Q: What does ML-r2SCAN+rVV10 give for Nb0.68Bi0.32O2.18 glass (remark: a learned potential made the glass)?
A: The ρ is 5.72 g/cm3.

Q: What does ML-r2SCAN+rVV10 give for amorphous Al72Si28 oxynitride with 35% N (remark: a learned potential made the glass)?
A: The ρ is 3.03 g/cm3.

Q: What does ML-r2SCAN+rVV10 give for Y0.72Zr0.15Al0.13O1.575 glass (remark: a learned potential made the glass)?
A: The ρ is 4.99 g/cm3.

Task: estimate the ML-r2SCAN+rVV10 result for Ga0.89Zn0.11O1.445 glass (remark: a learned potential made the glass).
Answer: ρ 5.25 g/cm3

Task: estimate the ML-r2SCAN+rVV10 result for Ge0.26Te0.12Se0.62 glass (remark: a learned potential made the glass).
Answer: ρ 4.34 g/cm3

Task: estimate the ML-r2SCAN+rVV10 result for La0.46Te0.44Hf0.1O1.77 glass (remark: a learned potential made the glass).
Answer: ρ 6.04 g/cm3

Q: What does ML-r2SCAN+rVV10 give for Si0.16Sb0.17Te0.67 glass (remark: a learned potential made the glass)?
A: The ρ is 5.13 g/cm3.

Q: What does ML-r²SCAN give for glassy W0.63Mo0.06B0.31 (remark: a learned potential made the glass)?
A: The ρ is 15.99 g/cm3.

Task: estimate the ML-r2SCAN+rVV10 result for amorphous La57P43 oxide (remark: a learned potential made the glass).
Answer: ρ 4.96 g/cm3

Task: estimate the ML-r2SCAN+rVV10 result for Si0.58Ga0.32Zr0.1O1.84 glass (remark: a learned potential made the glass).
Answer: ρ 3.16 g/cm3

Task: estimate the ML-r2SCAN+rVV10 result for SiBOxNy glass (Si:B = 51:49, O:N = 61:39) (remark: a learned potential made the glass).
Answer: ρ 2.24 g/cm3

Task: estimate the ML-r2SCAN+rVV10 result for In0.63Zn0.27Ga0.1O1.36 glass (remark: a learned potential made the glass).
Answer: ρ 6.47 g/cm3

Q: What does ML-r2SCAN+rVV10 give for Si0.75Y0.15Sr0.1O1.825 glass (remark: a learned potential made the glass)?
A: The ρ is 2.98 g/cm3.

Task: estimate the ML-r2SCAN+rVV10 result for As0.08Sb0.61C0.31 glass (remark: a learned potential made the glass).
Answer: ρ 5.65 g/cm3

Q: What does ML-r2SCAN+rVV10 give for Mg0.27As0.13Se0.6 glass (remark: a learned potential made the glass)?
A: The ρ is 4.07 g/cm3.

Task: estimate the ML-r2SCAN+rVV10 result for amorphous Hf62Ti19Ca19 oxide (remark: a learned potential made the glass).
Answer: ρ 7.33 g/cm3

Q: What does ML-r2SCAN+rVV10 give for amorphous Si94Ca6 oxynitride with 20% N (remark: a learned potential made the glass)?
A: The ρ is 2.46 g/cm3.

Task: estimate the ML-r²SCAN result for glassy Co0.76Zr0.03B0.21 (remark: a learned potential made the glass).
Answer: ρ 8.27 g/cm3

Task: estimate the ML-r²SCAN result for glassy Mo0.63Ti0.27Zr0.1 (remark: a learned potential made the glass).
Answer: ρ 8.09 g/cm3

Task: estimate the ML-r2SCAN+rVV10 result for amorphous Ge11Sb21Te47Se21 (remark: a learned potential made the glass).
Answer: ρ 5.41 g/cm3

Task: estimate the ML-r2SCAN+rVV10 result for amorphous B41Al40Pd19 oxide (remark: a learned potential made the glass).
Answer: ρ 3.31 g/cm3

Q: What does ML-r2SCAN+rVV10 give for Si0.36B0.34Al0.22Zr0.08O1.72 glass (remark: a learned potential made the glass)?
A: The ρ is 2.47 g/cm3.

Q: What does ML-r2SCAN+rVV10 give for HfInOxNy glass (Hf:In = 57:43, O:N = 50:50) (remark: a learned potential made the glass)?
A: The ρ is 8.70 g/cm3.

Q: What does ML-r²SCAN give for amorphous B50Ta50 (remark: a learned potential made the glass)?
A: The ρ is 12.68 g/cm3.